Zr$_{2}$PdPtCu$_{2}$Al$_{2}$ (P-4m2)
functional: ML-r2SCAN
Debye temperature: 263 K

Mn$_{3}$ClF$_{5}$ (Cm)
functional: ML-r2SCAN
Debye temperature: 333 K